All values below are estimates from a machine-learned model of what the named method would give, not calculations or measurements. Some random noise has been added.

Note on a complex of a substitutional calcium impurity at the tungsten site and a substitutional gold impurity at the tungsten site (Ca_W–Au_W) in 2H-WSe₂ (#194): pairing energy for neutral pair from neutral constituents (energy released on pairing) with ML-estimated HSE06 is 1.0 eV.
The ML-estimated HSE06 result for the Eb for neutral defects (positive if bound) of a Bi dopant on a Si site neighboring an interstitial Zr atom in 3C-SiC is 0.7 eV.
ML-estimated HSE06 binding energy (positive means attraction) for neutral pair from neutral constituents for the In_Si-Zr_i associate in beta-trisilicon tetranitride: 5.4 eV.
In the ML-estimated HSE06 description of the (In_Be + Va_O) complex in bromellite (beryllium oxide), the pair binding energy (> 0 is attractive) for neutral pair from neutral constituents is about 2.10 eV.
As for the complex formed by a C-on-Sb substitution and the Pt interstitial in zinc-blende GaSb, the binding energy of the complex (neutral defects, energy released on pairing) with ML-estimated HSE06 comes out at about 0.57 eV.
Applied to N replacing O next to Cu at an interstitial site in rutile titanium(IV) oxide (P42/mnm, No. 136), ML-estimated HSE06 gives the binding energy (neutral pair from neutral constituents, > 0 is attractive) as 2.77 eV.
According to ML-estimated HSE06, the pair stabilization energy (energy saved by combining two neutral defects into a neutral complex) for an added W atom on top of the layer and Te occupying one Se site on neighbouring sites in 1L WSe2 equals -0.8 eV.
When an interstitial lithium atom paired with an interstitial carbon atom (Li_i–C_i) in anatase titania (#141) is treated with ML-estimated HSE06, the binding energy (positive if they attract) (between neutral defects) is 1.3 eV.
ML-estimated HSE06 binding energy (neutral defects, isolated defects minus complex) for Ge$_{B}$-S$_{As}$ in cubic BAs: about 0.5 eV.
Note on a complex of chromium at the scandium position and titanium at an interstitial site in C-type Sc₂O₃: binding energy E_b (> 0 is attractive) for neutral pair from neutral constituents with ML-estimated HSE06 is about 2.58 eV.
Within ML-estimated HSE06, the binding energy Eb (neutral pair from neutral constituents, energy released on pairing) for zinc at the boron position neighboring antimony at the boron position in zinc-blende boron nitride comes to 4.6 eV.
Modelling the 1NN complex of one Si atom in place of a host Mo atom with one Ru atom in place of a host Mo atom in 1L MoS2 (remark: all defects neutral) with ML-estimated HSE06, one finds that the pairwise binding energy is 1.2 eV.
The association energy (neutral defects, energy cost of separating the pair) that ML-estimated HSE06 assigns to a H<sub>i</sub>-Pt<sub>i</sub> pair in cubic CaF<sub>2</sub> is 2.14 eV.
Modelling a vacancy of Zn next to Fe on Zn's site in zinc-blende ZnSe (F-43m) with ML-estimated HSE06, one finds that the association energy (neutral pair from neutral constituents, > 0 is attractive) is about 2.60 eV.
If ML-estimated HSE06 is used for a complex of interstitial sulfur and yttrium at the gallium position in wurtzite gallium mononitride, the resulting pair binding energy (neutral pair from neutral constituents, energy released on pairing) is 0.8 eV.
Turning to the bismuth-indium pair (Bi_O–In_Ti) in rutile TiO2, the ML-estimated HSE06 binding energy of the complex (positive if bound) for neutral defects amounts to 2.5 eV.
In the ML-estimated HSE06 description of the Cr adatom and Ca substituting for Mo side by side in 1L MoS2, the pairing energy (isolated neutral defects minus neutral pair, positive if bound) is 2.6 eV.
